# Neural-network predictions for known or invented materials (not calculations)

[ML-r2SCAN+rVV10] CuMgTe2 in Ibam: ρλ along the worst axis = 61 ×10⁻¹⁶ Ω m²
[ML-r2SCAN] Ba4Zn6Pt4Au11 in Cmmm: ρλ along the worst axis = 34 ×10⁻¹⁶ Ω m²
[ML-r2SCAN] Hf3Tc2Pt in P4/mmm: ρλ along the worst axis = 22 ×10⁻¹⁶ Ω m²
[ML-r2SCAN] PdRhZn6 intermetallic in P4/mmm, No. 123: ρλ along the worst axis = 11 ×10⁻¹⁶ Ω m²
[ML-r2SCAN] AgGaFe5 intermetallic in P4/mmm, No. 123: ρλ along the worst axis = 13 ×10⁻¹⁶ Ω m²
[ML-r2SCAN] NdTa9CuSi5 (neodymium tantalum copper silicide) in Pmm2, No. 25: ρλ along the worst axis = 42 ×10⁻¹⁶ Ω m²
[ML-r2SCAN] BaZn3Au2 in P6/mmm: ρλ along the worst axis = 16 ×10⁻¹⁶ Ω m²
[ML-r2SCAN] MnAl2Cu3SiTc3 in P4mm, No. 99: ρλ along the worst axis = 47 ×10⁻¹⁶ Ω m²
[ML-r2SCAN] Sc4Co4SiSnC in R3m, No. 160: ρλ along the worst axis = 62 ×10⁻¹⁶ Ω m²
[ML-r2SCAN] Zr6FeAl5 intermetallic in Immm, No. 71: ρλ along the worst axis = 39 ×10⁻¹⁶ Ω m²
[ML-r2SCAN] Hf12Sc3In2Hg intermetallic in C2/m, No. 12: ρλ along the worst axis = 37 ×10⁻¹⁶ Ω m²
[ML-r2SCAN] Hf5Fe2Sn2P (hafnium iron tin phosphide) in P-42m, No. 111: ρλ along the worst axis = 60 ×10⁻¹⁶ Ω m²
[ML-r2SCAN] Y6CdSe2Te3 in C2/m, No. 12: ρλ along the worst axis = 35 ×10⁻¹⁶ Ω m²
[ML-r2SCAN] SrAu4Al8Ge (strontium gold aluminum germanide) in P4mm, No. 99: ρλ along the worst axis = 50 ×10⁻¹⁶ Ω m²
[ML-r2SCAN] Mg4Ni3Ge13Ru3 in Pnma: ρλ along the worst axis = 91 ×10⁻¹⁶ Ω m²
[ML-r2SCAN] Ca4HfAl2Cu9Sn12Bi2 in P1: ρλ along the worst axis = 71 ×10⁻¹⁶ Ω m²
[ML-r2SCAN] Pd6Al5Ge in Immm: ρλ along the worst axis = 13 ×10⁻¹⁶ Ω m²
[ML-r2SCAN] Ti2Ta2Zn intermetallic in I4/mmm, No. 139: ρλ along the worst axis = 22 ×10⁻¹⁶ Ω m²
[ML-r2SCAN] BaNiGe (barium nickel germanide) in Pnma, No. 62: ρλ along the worst axis = 57 ×10⁻¹⁶ Ω m²
[ML-r2SCAN] Ag6PtTi3 intermetallic in P21/m, No. 11: ρλ along the worst axis = 42 ×10⁻¹⁶ Ω m²
[ML-r2SCAN] Sc11Zn2Ni8Au10 intermetallic in Cm, No. 8: ρλ along the worst axis = 28 ×10⁻¹⁶ Ω m²
[ML-r2SCAN] RaY4Pd5 intermetallic in P4/mmm, No. 123: ρλ along the worst axis = 30 ×10⁻¹⁶ Ω m²
[ML-r2SCAN+rVV10] Y6Ge2TeS3 in C2/m, No. 12: ρλ along the worst axis = 32 ×10⁻¹⁶ Ω m²
[ML-r2SCAN] LaTi2Sc2 intermetallic in I4/mmm, No. 139: ρλ along the worst axis = 33 ×10⁻¹⁶ Ω m²